ML-r2SCAN gives Li₂Hf₁₆AlGa₇Ni₁₄Bi₈ (P1, triclinic) a maximum effective transverse piezoelectric coefficient e31,f of 0.214 C m⁻².
ML-r2SCAN gives SrAl₄S₇ (Pmn2₁, orthorhombic) a maximum effective transverse piezoelectric coefficient e31,f of 0.340 C m⁻².
ML-r²SCAN+U and HSE06 gives Zn₂CSbO₆ (P1, triclinic) a maximum effective transverse piezoelectric coefficient e31,f of 1.36 C m⁻².
ML-r2SCAN predicts that ZnInPS (I4̄2m, tetragonal) has a maximum effective transverse piezoelectric coefficient e31,f of 0.066 C m⁻².
ML-r2SCAN gives La₄B₂Te₂S₄O₃ (I4₁md, tetragonal) a maximum effective transverse piezoelectric coefficient e31,f of 0.249 C m⁻².
ML-r2SCAN predicts that Zn₃Ga₂Te₆ (R3, rhombohedral) has a maximum effective transverse piezoelectric coefficient e31,f of 0.080 C m⁻².
ML-r²SCAN and HSE06 gives NaH₂PO₄·2H₂O (P2₁2₁2₁, orthorhombic) a maximum effective transverse piezoelectric coefficient e31,f of 0.097 C m⁻².
ML-r2SCAN predicts that V₂FeNiSn₂ (I4̄2d, tetragonal) has a maximum effective transverse piezoelectric coefficient e31,f of 3.11 C m⁻².
ML-r²SCAN+U and HSE06 gives Ni3TeO6 (R3) a maximum effective transverse piezoelectric coefficient e31,f of 0.323 C m⁻².
ML-r2SCAN gives Ga₂SeS₂ (I4₁md, tetragonal) a maximum effective transverse piezoelectric coefficient e31,f of 0.115 C m⁻².
ML-r²SCAN+U and HSE06 gives HfWSi₂O₇ (C2, monoclinic) a maximum effective transverse piezoelectric coefficient e31,f of 0.63 C m⁻².
ML-r²SCAN+U and HSE06 gives Zn₃NiAl₈O₁₆ (P4̄m2, tetragonal) a maximum effective transverse piezoelectric coefficient e31,f of 0.0279 C m⁻².
ML-r2SCAN predicts that Ba₃Ta₆Ge₄O₂₆ (P6̄2m, hexagonal) has a maximum effective transverse piezoelectric coefficient e31,f of 0.63 C m⁻².
ML-r2SCAN gives Ba3Pb2(BO3)3F (C2221) a maximum effective transverse piezoelectric coefficient e31,f of 0.180 C m⁻².
ML-r2SCAN predicts that Zn4HgS5 (R3m) has a maximum effective transverse piezoelectric coefficient e31,f of 0.285 C m⁻².
ML-r2SCAN predicts that half-Heusler ThNiSn has a maximum effective transverse piezoelectric coefficient e31,f of 0.82 C m⁻².
ML-r2SCAN predicts that Cs₄CdV₅O₁₅Cl (P4, tetragonal) has a maximum effective transverse piezoelectric coefficient e31,f of 0.334 C m⁻².
ML-r²SCAN+rVV10 and r²SCAN predicts that Sc₂Ga₂FeTe₆Se (Imm2, orthorhombic) has a maximum effective transverse piezoelectric coefficient e31,f of 0.230 C m⁻².
ML-r²SCAN+rVV10 and r²SCAN gives CaCdZn₂Te₄ (I4̄2m, tetragonal) a maximum effective transverse piezoelectric coefficient e31,f of 0.182 C m⁻².
ML-r²SCAN+rVV10 and r²SCAN gives BiSb₃N₆ (Cm, monoclinic) a maximum effective transverse piezoelectric coefficient e31,f of 1.03 C m⁻².
ML-r2SCAN gives Ga2ZrO5 (C2221) a maximum effective transverse piezoelectric coefficient e31,f of 0.322 C m⁻².
ML-r2SCAN predicts that LiTa₃O₈ (Cm, monoclinic) has a maximum effective transverse piezoelectric coefficient e31,f of 1.45 C m⁻².
ML-r²SCAN+rVV10 and r²SCAN gives Ag₂Al₂TeS₃ (C2, monoclinic) a maximum effective transverse piezoelectric coefficient e31,f of 0.37 C m⁻².
ML-r²SCAN+U and HSE06 gives ZnV5O12 (P1) a maximum effective transverse piezoelectric coefficient e31,f of 0.42 C m⁻².
ML-r2SCAN gives BaBe(AsO₄)F (Cc, monoclinic) a maximum effective transverse piezoelectric coefficient e31,f of 0.296 C m⁻².
ML-r2SCAN predicts that Zn₅In₂O₈ (I4̄m2, tetragonal) has a maximum effective transverse piezoelectric coefficient e31,f of 0.50 C m⁻².
ML-r²SCAN+U and HSE06 gives LuFe₂Te₄ (Pm, monoclinic) a maximum effective transverse piezoelectric coefficient e31,f of 0.266 C m⁻².
ML-r2SCAN predicts that Be₂PN₃ (Cmc2₁, orthorhombic) has a maximum effective transverse piezoelectric coefficient e31,f of 0.202 C m⁻².
ML-r2SCAN gives Sr₂C₅N₈ (R3, rhombohedral) a maximum effective transverse piezoelectric coefficient e31,f of 0.226 C m⁻².
ML-r2SCAN predicts that In₇S₁₀ (R32, rhombohedral) has a maximum effective transverse piezoelectric coefficient e31,f of 0.266 C m⁻².
ML-r2SCAN predicts that LiBaAgGeS₄ (I4̄, tetragonal) has a maximum effective transverse piezoelectric coefficient e31,f of 0.261 C m⁻².